Machine-learning estimates, not calculations

A B–N defect pair (B_Hf–N_i) in monoclinic HfO2 (space group P21/c) was studied in ML-predicted HSE06 hybrid DFT, where its pair binding energy (positive = bound) for neutral defects equals 3.67 eV.
An Au–Li defect pair (Au_Si–Li_i) in 4H-SiC was studied in ML-predicted HSE06 hybrid DFT, where its pair binding energy (positive = bound) for Fermi energy at the valence band edge equals 0.57 eV.
Within ML-estimated HSE06 hybrid DFT, a Li–Li defect pair (LiAl–LiAl) in corundum (Al2O3) (remark: shallow levels aren't counted) is found to have a (+2/+1) double donor level above the valence band of 0.39 eV.